1. PPt8Sr2(0001) slab (space group P-6m2, no. 187): an ML model of the study of adsorption in HSE06+D4 (starting from r²SCAN's structures) E_ads of CO (HSE06+D4) -2.5 eV
2. NaEuOsH6 (space group F-43m), (210) surface: an ML model of the study of adsorption in HSE06 (starting from r²SCAN's structures) DFT-HSE06 adsorption energy of atomic hydrogen -0.5 eV